Rough figures, taken from calculations and perturbed at random

anatase TiO2 (I41/amd), single Y atom replacing Ti adjacent to Al at a site normally held by Ti by approximate HSE06 → 0/-2 level, VBM-referenced 0.98 eV
diamond cubic Si (Fd-3m), 1NN complex of Ni at an interstitial site with the N_Si substitutional defect by approximate HSE06 (remark: the host may rearrange around N_Si–Ni_i(0)) → thermodynamic +1/0 level above the valence band -0.02 eV
polar orthorhombic HfO2, N occupying one O site adjacent to a single Al atom replacing Hf by approximate HSE06 → ε(+3/+1) referenced to the valence band edge 1.76 eV
h-BN, complex of the C-on-B substitution and O at a site normally held by N at nearest-neighbour separation by approximate HSE06 → ε(+1/0) − E_V 2.38 eV
crystalline InGaZnO4, with Ga and Zn ordered in rows, lithium in place of one zinc atom next to a missing zinc atom by approximate HSE06 → energy of the -2/-3 transition above the valence band top 2.44 eV
wurtzite AlN, S at a site normally held by N in the first coordination shell of an empty Al lattice site by approximate HSE06 (remark: S_N–v_Al can rearrange into a lower defect) → ε(0/-1) referenced to the valence band edge 2.64 eV
rhombohedral LaAlO3, nearest-neighbor pair of a H interstitial and Mg replacing an Al atom by approximate HSE06 → ε(+1/0) above the valence band maximum -0.03 eV
4H-SiC, vacant Si site beside a Ti_Si substitution by approximate HSE06 (remark: Ti_Si–v_Si(-4) may not be converged; Ti_Si–v_Si can rearrange into a lower defect) → ε(-3/-4) above the valence band maximum 3.04 eV
monoclinic ZrO2 (P21/c), Ca substituting for Zr and Ca at a site normally held by Zr on neighbouring sites by approximate HSE06 (remark: the host may rearrange around Ca_Zr–Ca_Zr(+1); a lower state of Ca_Zr–Ca_Zr(+1) may be missing; the host may rearrange around Ca_Zr–Ca_Zr(0)) → position of the +1/0 level above the VBM 0.81 eV
bixbyite Sc2O3, vacancy of O next to a vacancy of O by approximate HSE06 → 0/-1 thermodynamic level (from VBM) 5.59 eV
rutile SnO2, nearest-neighbor pair of a Zn_Sn substitution and antimony on the tin site by approximate HSE06 → ε(+2/+1) referenced to the valence band edge 0.67 eV
wurtzite GaN, Li-on-Ga substitution paired with a single F interstitial at nearest-neighbour distance by approximate HSE06 (remark: Li_Ga–F_i(0) can rearrange into a lower defect; Li_Ga–F_i can rearrange into a lower defect) → transition level above valence band (0/-1) 0.66 eV
fluorite CaF2, Ca vacancy by approximate HSE06 (remark: the host may rearrange around v_Ca(+1); a lower state of v_Ca(+1) may be missing; the host may rearrange around v_Ca(0)) → transition level above valence band (+1/0) 0.79 eV
alpha-Al2O3 (R-3c), first-neighbour pair formed by Zn substituting for Al and a single Al vacancy by approximate HSE06 (remark: Zn_Al–v_Al(-4) may not be converged; Zn_Al–v_Al can rearrange into a lower defect) → location of ε(-3/-4) above the valence band edge 2.74 eV
zircon-type ZrSiO4, Al_Si-N_O complex by approximate HSE06 → -1/-2 thermodynamic level (from VBM) 3.07 eV
wurtzite ZnO (P63mc), nearest-neighbor pair of a V_Zn vacancy and Na substituting for Zn by approximate HSE06 → -2/-3 thermodynamic level (from VBM) 1.91 eV